Predictions of a model fitted to DFT for materials that may not exist.

Calculations on amorphous Si-Ba-O-N (cation ratio Si:Ba = 94:6, N/(N+O) = 0.24) with ML-r2SCAN+rVV10 (remark: a learned potential made the glass) yield a formation energy E_f of -2.5 eV atom⁻¹.

With ML-r2SCAN meta-GGA, we obtain for HfPt on amorphous SiO2 (remark: a learned potential made the glass) a work per unit area to separate the interface without relaxation of 2.2 J/m2.

With ML-r2SCAN+rVV10, we obtain for the (151) Cs2ZrAg2Po4 surface [C222] an ionisation energy of 4.0 eV.

With ML-r2SCAN+rVV10 with HSE06 band edges, we obtain for Ge at the Se position in SrTeSe2 [Pm] (at the allowed chemical potentials that minimize its formation energy) (remark: further charges may be stable) a formation energy with the Fermi level at midgap of 2.1 eV.

With ML-r2SCAN+rVV10, we obtain for bilayer NbFeCl5 (remark: this method failed a lab check) an ideal work of separation of 0.20 J/m2.

With ML-r2SCAN+rVV10, we obtain for Ba32Ir8Pd7Pt [C2/c] a heat of formation of -0.3 eV atom⁻¹.

Calculations on SrLu2O4 [Fd-3m] with ML-r2SCAN meta-GGA yield a heat of formation of -3.6 eV atom⁻¹.

Calculations on Cu2ZnSiTe2S2 [C2] with ML-r2SCAN meta-GGA yield a high-frequency dielectric constant ε∞ (r2SCAN) of 9.

Calculations on the (102) CuGaAsS4 surface [I-4] with ML-r2SCAN meta-GGA yield an ionisation energy of 5.6 eV.

Calculations on antisite Si on the N sublattice in Si3N4 [P63/m] with ML-HSE06 hybrid DFT (remark: further charges may be stable) yield an acceptor ionization energy (0/−1) of 4.2 eV.

With ML-HSE06 hybrid DFT, we obtain for Sr3Ta2VO9 [P-3m1] an optical permittivity ε_opt of 5.3.

With ML-DD-r2SCANH with spin-orbit coupling, we obtain for Hg8Al8AsO8C7 [P1] a predicted band gap Eg of 1.0 eV.

With ML-GGA-PBEsol, we obtain for Ni3Al2 [R-3m] a bulk resistivity at room temperature of 9 uOhm cm.

Calculations on F at the O position in Y6TeO12 [R-3] (at the allowed chemical potentials that minimize its formation energy) with ML-r2SCAN with HSE06 band edges (remark: further charges may be stable) yield a formation energy with the Fermi level at midgap of 0.4 eV.

With ML-BEEF-vdW, on RPBE's structures, we obtain for the (100) Cu24Zn5 surface [I-43m] an adsorption energy ΔE_S calculated with the BEEF-vdW functional of -1.5 eV.

With ML-r2SCAN with hybrid band edges, we obtain for an Al0.9La0.1O1.5/GaSb gate stack (remark: a learned potential made the glass; this method failed a lab check) a conduction band discontinuity (Al0.9La0.1O1.5 relative to GaSb) of 2.5 eV.